At the ML-r2SCAN+rVV10 level, a-(TiO$_2$)$_{0.83}$(WO$_3$)$_{0.17}$ (remark: a learned potential made the glass) shows a density of 4.52 g/cm³. According to ML-r2SCAN+rVV10, amorphous Zr38Ti35Ta27 oxide (remark: a learned potential made the glass) has a density of 5.76 g/cm³.